Task: estimate the ML-r2SCAN shifted to the HSE06 gap result for Ca3Cu2O4F2 [I4/mmm].
Answer: refractive index at 589 nm for light polarized along c 1.76

Task: estimate the ML-r2SCAN+rVV10 shifted to the HSE06 gap result for TlBaF5 [P212121, No. 19].
Answer: refractive index at 589 nm for light polarized along c 1.65

Task: estimate the ML-r2SCAN shifted to the HSE06 gap result for NaTiF5 [C2/c, No. 15].
Answer: refractive index at 589 nm for light polarized along c 1.51

Q: What does ML-r2SCAN shifted to the HSE06 gap give for K3WO3F3 [R3, No. 146]?
A: The refractive index at 589 nm for light polarized along c is 1.59.

Q: What does ML-r2SCAN+rVV10 shifted to the HSE06 gap give for Sr3Sc3Cu2AgTe6S3 [Pnma]?
A: The refractive index at 589 nm for light polarized along c is 3.55.

Q: What does ML-r2SCAN shifted to the HSE06 gap give for La4MgOS6 [P63mc, No. 186]?
A: The refractive index at 589 nm for light polarized along c is 2.54.

Q: What does ML-r2SCAN shifted to the HSE06 gap + SOC give for CsBiMgBr6 [P312, No. 149]?
A: The refractive index at 589 nm for light polarized along c is 2.02.

Task: estimate the ML-r2SCAN shifted to the HSE06 gap result for ZnGa4As4Te [I-4, No. 82].
Answer: refractive index at 589 nm for light polarized along c 3.88

Task: estimate the ML-r2SCAN shifted to the HSE06 gap result for BaPr2Sc2O7 [P42/mnm].
Answer: refractive index at 589 nm for light polarized along c 2.04

Task: estimate the ML-r2SCAN+rVV10 shifted to the HSE06 gap result for Ba2S3 [Cmc21, No. 36].
Answer: refractive index at 589 nm for light polarized along c 2.36

Q: What does ML-r2SCAN+rVV10 shifted to the HSE06 gap give for AgScP2Se6 [P-31c]?
A: The refractive index at 589 nm for light polarized along c is 2.73.

Q: What does ML-r2SCAN shifted to the HSE06 gap + SOC give for KNpF8 [P4/nmm, No. 129]?
A: The refractive index at 589 nm for light polarized along c is 1.87.

Task: estimate the ML-r2SCAN+rVV10 shifted to the HSE06 gap result for As4O6S4 [Pbcm, No. 57].
Answer: refractive index at 589 nm for light polarized along c 2.27

Q: What does ML-r2SCAN shifted to the HSE06 gap give for Cd3(LaO3)(PO4) [Pna21, No. 33]?
A: The refractive index at 589 nm for light polarized along c is 1.91.

Task: estimate the ML-r2SCAN shifted to the HSE06 gap result for Lu2GeO5 [Pnnm, No. 58].
Answer: refractive index at 589 nm for light polarized along c 1.84

Task: estimate the ML-r2SCAN shifted to the HSE06 gap result for NaCo3Zr2O9 [P63/mmc, No. 194].
Answer: refractive index at 589 nm for light polarized along c 2.19

Task: estimate the ML-r2SCAN shifted to the HSE06 gap + SOC result for BaBi2O4 [Imma].
Answer: refractive index at 589 nm for light polarized along c 2.61

Task: estimate the ML-r2SCAN shifted to the HSE06 gap result for As2SeO6 [P42/mnm, No. 136].
Answer: refractive index at 589 nm for light polarized along c 2.77

Task: estimate the ML-r2SCAN+U shifted to the HSE06 gap result for CdNi2SeO6 [P-1, No. 2].
Answer: refractive index at 589 nm for light polarized along c 2.09

Q: What does ML-r2SCAN shifted to the HSE06 gap give for Ca2ScAlS5 [Cmc21]?
A: The refractive index at 589 nm for light polarized along c is 2.41.

Task: estimate the ML-r2SCAN shifted to the HSE06 gap result for SrBi2O4 [Imma, No. 74].
Answer: refractive index at 589 nm for light polarized along c 2.41

Task: estimate the ML-r2SCAN shifted to the HSE06 gap result for RaGeH6 [R-3m, No. 166].
Answer: refractive index at 589 nm for light polarized along c 2.09

Q: What does ML-r2SCAN shifted to the HSE06 gap + SOC give for RbAuTi2Nb2O10 [P21/m, No. 11]?
A: The refractive index at 589 nm for light polarized along c is 2.22.

Q: What does ML-r2SCAN shifted to the HSE06 gap give for Na2EuP4O12 [I-4, No. 82]?
A: The refractive index at 589 nm for light polarized along c is 1.58.